Rough figures, taken from calculations and perturbed at random.

Applied to Sc in Al at 600 K, approximate r2SCAN gives the ΔG_seg (bulk → GB) as -0.47 eV.
Checked the approximate r2SCAN ΔG_seg (bulk → GB) for Ge in Au at 650 K and got about -0.26 eV.
The table lists the approximate r2SCAN ΔG_seg (bulk → GB) for Pd alloyed with Zn (T = 900 K) as -0.1 eV.
The approximate r2SCAN result for the ΔG_seg (bulk → GB) of Zr in Ti at 550 K is -0.01 eV.
The approximate r2SCAN result for the ΔG_seg (bulk → GB) of Mo alloyed with Mn (T = 800 K) is about -0.3 eV.
For Ru alloyed with Mn (T = 600 K), the ΔG_seg (bulk → GB) at the approximate r2SCAN level of theory is about -0.39 eV.
Our approximate r2SCAN estimate of the ΔG_seg (bulk → GB) for Ru alloyed with Pt (T = 900 K) is -0.31 eV.
Next is Pt alloyed with Bi (T = 600 K), where approximate r2SCAN puts the ΔG_seg (bulk → GB) at -0.56 eV.
We consider Sc in Al at 600 K, for which the approximate r2SCAN ΔG_seg (bulk → GB) is -0.20 eV.
What does approximate r2SCAN give for the ΔG_seg (bulk → GB) of Rh alloyed with Sn (T = 400 K)? -0.74 eV.
[approximate r2SCAN] The ΔG_seg (bulk → GB) for Pt alloyed with In (T = 850 K) is 0.10 eV.
